About these data: all values are estimated by a machine-learned model of the named method and are neither calculated nor measured. Some random noise has been added.

The estimated r2SCAN+rVV10 value of the impurity-modified work of separation for the Be(0001)/MoB2(10-14) (rhombohedral MoB2 structure) boundary decorated with Ti impurities at 2.9e14 cm⁻² (remark: this method has passed no lab check, and failed one on pairs that react) is 2.4 J/m².
The entry for Au(001)/TaB(101) (CrB structure) with O at 1/4 monolayer coverage between film and substrate (remark: not checked against measurements) records the estimated r2SCAN interfacial work of separation as 1.7 J/m2.
Property: relaxed adhesion energy (work per area to split the interface, minimized over which surface keeps the impurity); system: W-ended CuAl2-type W2B(001) covered first with a sheet density of 1.3e15 F atoms per cm² and then with Bi(0001) (remark: this method has passed no lab check, and failed one on pairs that react); estimated r2SCAN+rVV10 value: 0.4 J/m2.
Question: For a film of Cu(111) on Ni2Si(210) (Co2Si structure) with S at a dose of 1.5e15 cm^-2 at the interface (remark: this method has passed no lab check, and failed one on pairs that react), what is the relaxed adhesion energy (work per area to split the interface, minimized over which surface keeps the impurity) in estimated r2SCAN+rVV10? Answer: about 2.41 J/m².
Based on estimated r2SCAN, the relaxed separation work for Pb-ended tetragonal perovskite-type PbTiO3(100) coated with Cr(110), with N at 0.62 monolayer coverage at the boundary (remark: not checked against measurements) is estimated at 0.40 J/m².
This section concerns Rh(111) on rock salt-type MgO(110) with 4.8 Zr atoms per square nanometre between them (remark: this method failed a lab check: a work of adhesion's change between two substrates), whose relaxed work of separation (impurity left on the energetically preferred surface) in estimated r2SCAN+rVV10 is 2.9 J/m².
Estimated r2SCAN+rVV10 relaxed work of separation (impurity left on the energetically preferred surface) for rutile-type IrO2(100) coated with Au(001), with Si at a dose of 7.1e14 cm^-2 at the boundary (remark: this method has passed no lab check, and failed one on pairs that react): about 1.1 J/m².
